ZrCo2Si2(001) surface (space group I4/mmm, no. 139) by ML-r²SCAN -> tensile surface stress averaged over directions 0.66 N/m
Sr3N2 (space group I4/mmm), (112) surface by ML-r²SCAN -> tensile surface stress averaged over directions 1.08 N/m
TaRh2(130) surface (space group Immm, no. 71) by ML-r²SCAN -> tensile surface stress averaged over directions 3.36 N/m
SrMg2P2(0001) surface (space group P-3m1, no. 164) by ML-r2SCAN+rVV10 -> tensile surface stress averaged over directions 1.02 N/m
GaScO3(10-10) surface (space group R-3c, no. 167) by ML-r2SCAN+U -> tensile surface stress averaged over directions 0.86 N/m
WO2(311) surface (space group Fd-3m, no. 227) by ML-r²SCAN -> tensile surface stress averaged over directions 0.82 N/m
KCrP2O7(110) surface (space group P21/c, no. 14) by ML-r2SCAN+U -> tensile surface stress averaged over directions 0.84 N/m
Ta4V3(01-12) surface (space group R-3m, no. 166) by ML-r²SCAN -> tensile surface stress averaged over directions 2.16 N/m
HfCu3B(111) surface (space group Pm-3m, no. 221) by ML-r²SCAN -> tensile surface stress averaged over directions 1.83 N/m
Li11NbMo6O24(100) surface (space group Cmmm, no. 65) by ML-r²SCAN -> tensile surface stress averaged over directions -0.15 N/m
AlAsO4 (space group C2221), (041) surface by ML-r²SCAN -> tensile surface stress averaged over directions 0.47 N/m
SbVO4 (space group P21/c), (011) surface by ML-r2SCAN+U -> tensile surface stress averaged over directions 0.42 N/m